Estimated by a model fitted to DFT

With estimated r2SCAN+rVV10, we obtain for P-6m2 ZrTe(10-10) on Pmn21 Cu2ZnSiS4(010) (remark: this method failed a lab check: work of separation) a work of separation of 0.31 J/m2.